## Cs2NaScP2 (Ibam), at 300 K
ML-r2SCAN+rVV10 results
isotopically pure lattice thermal conductivity: 1.84 W/(m K)

## K2ThF6 (Immm, No. 71), temperature: 300 K
ML-r2SCAN results
isotopically pure lattice thermal conductivity: 2.10 W/(m K)

## MgBe3Te4 (P4/mmm, No. 123), temperature: 300 K
ML-r2SCAN results
isotopically pure lattice thermal conductivity: 13.9 W/(m K)

## Th4TaCrN9 (Cmc21, No. 36)
ML-r2SCAN results
mean lattice thermal conductivity with one isotope of each element at 300 K by the Boltzmann equation in r2SCAN: 4.4 W/(m K)

## SrBeO2 (P4/mmm), at 300 K
ML-r2SCAN results
isotopically pure lattice thermal conductivity: 10.5 W/(m K)

## KScZrO4 (P-421m, No. 113), temperature: 300 K
ML-r2SCAN results
isotopically pure lattice thermal conductivity: 4.8 W/(m K)

## Cs8In4B4Te15S5 (P-1, No. 2)
ML-r2SCAN results
mean lattice thermal conductivity with one isotope of each element at 300 K by the Boltzmann equation in r2SCAN: 0.255 W/(m K)

## AlFeCoAs2O9 (C2/m, No. 12), temperature: 300 K
ML-r2SCAN+U results
isotopically pure lattice thermal conductivity: 11.1 W/(m K)